Surrogate-model predictions

estimated r2SCAN+rVV10 gives AgMg(110) bonded to MoO2(100) (remark: this method has passed no lab check, and failed one on pairs that react) a work of interfacial separation per unit area of 1.75 J m-2.
estimated r2SCAN+rVV10 gives V(110) bonded to TaN-terminated ε-TaN-structured TaN(11−21) (remark: this method has passed no lab check, and failed one on pairs that react) a work of interfacial separation per unit area of 4.14 J m-2.
estimated r2SCAN+rVV10 gives Zn(0001) bonded to ThO2(110) (remark: this method failed a lab check: a work of adhesion's change between two substrates) a work of interfacial separation per unit area of 0.83 J m-2.
estimated r2SCAN+rVV10 predicts that Pm-3m NdCd(100) on Cmcm La3TaO7(001) (remark: this method failed a lab check: work of separation) has an interface separation energy of 1.66 J m-2.
estimated r2SCAN+rVV10 predicts that Fm-3m TbAs(100) on F-43m CdTe(100) (remark: this method failed a lab check: work of separation) has an interface separation energy of 0.56 J m-2.
estimated r2SCAN+rVV10 predicts that a CaZn2As2(10-11) (P-3m1)/Na2Se(111) (Fm-3m) stack has an interface separation energy of 0.45 J m-2.
estimated r2SCAN+rVV10 predicts that a Ni2In3(10-10) (P-3m1)/ZrTe(10-11) (P-6m2) stack has an interface separation energy of 2.41 J m-2.
estimated r2SCAN+rVV10 predicts that CuPd(110) bonded to MgO(001) (remark: this method failed a lab check: a work of adhesion's change between two substrates) has a work of interfacial separation per unit area of 0.98 J m-2.
estimated r2SCAN+rVV10 gives a Cs2TeBr6(111) (Fm-3m)/ZrMo2O8(20-1) (C2/c) stack an interface separation energy of 0.25 J m-2.
estimated r2SCAN+rVV10 gives a ZrMo2(110) (Fd-3m)/La3TaO7(001) (Cmcm) stack (remark: this method failed a lab check: work of separation) an interface separation energy of 2.35 J m-2.
estimated r2SCAN+rVV10 gives a RuO2(100) (P4_2/mnm)/Li(110) (Im-3m) stack an interface separation energy of 3.51 J m-2.
estimated r2SCAN+rVV10 predicts that a Ni2Ge(001) (Pnma)/BaAg5(0001) (P6/mmm) stack has an interface separation energy of 2.44 J m-2.
estimated r2SCAN+rVV10 predicts that P4/nmm PaAs2(001) on Pnma NiGe(001) has an interface separation energy of 1.35 J m-2.
estimated r2SCAN+rVV10 gives a V6C5(0001) (P3_112)/Ca2AsI(0001) (R-3m) stack (remark: this method failed a lab check: work of separation) an interface separation energy of 0.69 J m-2.
estimated r2SCAN+rVV10 predicts that a MoP(10-11) (P-6m2)/Ru(10-10) (P6_3/mmc) stack has an interface separation energy of 5.3 J m-2.
estimated r2SCAN+rVV10 predicts that a Cs(100) (Im-3m)/CuSbS2(001) (Pnma) stack (remark: this method failed a lab check: work of separation) has an interface separation energy of 1.1 J m-2.
estimated r2SCAN+rVV10 gives a Sr4As2O(101) (I4/mmm)/RbAgO(110) (I4/mmm) stack an interface separation energy of 0.61 J m-2.
estimated r2SCAN+rVV10 predicts that a Pt(100) (Fm-3m)/AgGaS2(101) (I-42d) stack (remark: this method failed a lab check: work of separation) has an interface separation energy of 2.14 J m-2.
estimated r2SCAN+rVV10 gives an YGe(001) (Cmcm)/PdTe2(0001) (P-3m1) stack an interface separation energy of 1.3 J m-2.
estimated r2SCAN+rVV10 gives an AgI(100) (F-43m)/Ba2ZrO4(001) (I4/mmm) stack an interface separation energy of 0.49 J m-2.
estimated r2SCAN+rVV10 gives an YSi2(10-11) (P6/mmm)/NbAs(101) (I4_1md) stack an interface separation energy of 2.02 J m-2.
estimated r2SCAN+rVV10 gives La(001) bonded to BaSO4(100) (remark: this method failed a lab check: a work of adhesion's change between two substrates) a work of interfacial separation per unit area of 0.92 J m-2.
estimated r2SCAN+rVV10 predicts that a Cs(100) (Im-3m)/Mg3P2(100) (Ia-3) stack (remark: this method failed a lab check: work of separation) has an interface separation energy of 0.94 J m-2.
estimated r2SCAN+rVV10 predicts that Pb(001) bonded to corundum-structured Al2O3(11−20) (remark: this method failed a lab check: a work of adhesion's change between two substrates) has a work of interfacial separation per unit area of 0.47 J m-2.
estimated r2SCAN+rVV10 gives a LaMg3(100) (Fm-3m)/CaZnF4(001) (I4_1/a) stack (remark: this method failed a lab check: work of separation) an interface separation energy of 1.79 J m-2.
estimated r2SCAN+rVV10 predicts that Pm-3m Sc3InN(100) on Fm-3m VH2(111) has an interface separation energy of 2.15 J m-2.
estimated r2SCAN+rVV10 gives Fm-3m NbN(100) on Pm-3m MgAu(100) an interface separation energy of 2.54 J m-2.
estimated r2SCAN+rVV10 predicts that a PtSi(101) (Pnma)/Bi4Se3(0001) (R-3m) stack has an interface separation energy of 1.06 J m-2.
estimated r2SCAN+rVV10 predicts that Pm-3m LuPd(110) on Cmc21 MoP2(010) has an interface separation energy of 2.35 J m-2.
estimated r2SCAN+rVV10 predicts that Pm-3m LuPd(110) on C2/m BaBiO3(10-1) (remark: this method failed a lab check: work of separation) has an interface separation energy of 3.69 J m-2.
estimated r2SCAN+rVV10 gives a SrSn2As2(0001) (R-3m)/Bi2Ru2O7(111) (Fd-3m) stack an interface separation energy of 1.01 J m-2.
estimated r2SCAN+rVV10 predicts that a LaPb3(110) (Pm-3m)/NiS(10-11) (R3m) stack has an interface separation energy of 1.86 J m-2.